{"compound": "orthorhombic Zr2B(110) surface", "space_group": "Pbcn, No. 60", "method": "ML-BEEF-vdW, on RPBE's structures", "adsorption energy ΔE_S calculated with the BEEF-vdW functional [eV]": -3.50}